Estimates for ideal, clean interfaces

Q: What does ML-r2SCAN+rVV10 give for BaTe(100)/MgTi2O5(110)?
A: The work of separation W_sep is 0.81 J m⁻².

Task: estimate the ML-r2SCAN+rVV10 result for Ni3P(100)/SiC(110) [F-43m] (remark: this method failed a lab check: work of separation).
Answer: work of separation W_sep 3.15 J m⁻²